Surrogate-model predictions

CsBr(100) [Pm-3m]/AlSb(100) [F-43m] / surrogate r²SCAN+rVV10 / work of separation 0.9 J/m²
VFeSb(110) [F-43m]/Ca3WO6(10-1) [P2_1/c] / surrogate r²SCAN+rVV10 / work of separation 2.02 J/m²
I4/mmm MoSi2(110) on R-3m KNdTe2(0001) / surrogate r²SCAN+rVV10 (remark: this method failed a lab check: work of separation) / work of separation 0.37 J/m²
Pm-3m Sc3InN(110) on I-42d AgAlTe2(103) / surrogate r²SCAN+rVV10 (remark: this method failed a lab check: work of separation) / work of separation 1.86 J/m²
C2/m TiO(20-1) on Fm-3m NdTe(100) / surrogate r²SCAN+rVV10 / work of separation 1.39 J/m²
Zr3Te(110) [I-4]/Rb2S(110) [Fm-3m] / surrogate r²SCAN+rVV10 (remark: this method failed a lab check: work of separation) / work of separation 1.12 J/m²
MgAs4(101) [P4_12_12]/Sr2TiO4(001) [I4/mmm] / surrogate r²SCAN+rVV10 / work of separation 0.7 J/m²
LaRh(010) [Cmcm]/Ba3SnO(111) [Pm-3m] / surrogate r²SCAN+rVV10 / work of separation 1.07 J/m²